CuAs2O5 in No. 2
functional: ML-r2SCAN+U
separation between the lowest conduction band and the next one of the same spin: 0.42 eV

Fr3MoF8 in No. 121
functional: ML-r2SCAN+U
separation between the lowest conduction band and the next one of the same spin: 0.41 eV

Sr2TlCrCuCl12 in P1
functional: ML-r2SCAN+U+rVV10
separation between the lowest conduction band and the next one of the same spin: 0.96 eV

RhMn2O4 in No. 136
functional: ML-r2SCAN+U
separation between the lowest conduction band and the next one of the same spin: 0.02 eV

BeAl2Fe2NiO8 in No. 2
functional: ML-r2SCAN+U
separation between the lowest conduction band and the next one of the same spin: 0.02 eV

B5H9Cl4FeN2 in No. 4
functional: ML-r2SCAN+rVV10
separation between the lowest conduction band and the next one of the same spin: 0.01 eV

Ru2Ge3 in No. 215
functional: ML-r²SCAN
separation between the lowest conduction band and the next one of the same spin: 0.00 eV

CaRuF6 in No. 166
functional: ML-r²SCAN
separation between the lowest conduction band and the next one of the same spin: 0.00 eV

MgNbAl2Ni2F18 in C2/c
functional: ML-r²SCAN
separation between the lowest conduction band and the next one of the same spin: 0.03 eV

Fr3In3Mo2F16 in I-42m
functional: ML-r2SCAN+U
separation between the lowest conduction band and the next one of the same spin: 0.77 eV

YFeN2 in P3121
functional: ML-r²SCAN
separation between the lowest conduction band and the next one of the same spin: 0.01 eV

NiTi3V6Te2O24 in No. 1
functional: ML-r2SCAN+U
separation between the lowest conduction band and the next one of the same spin: 0.10 eV